{"compound": "LiAl2GaGeSb2", "space_group": "P-6c2", "system": "Sb vacancy", "method": "ML-DD-RSH-CAM", "remark": "further charges may be stable", "(0/-) charge transition level above the VBM [eV]": 0.26}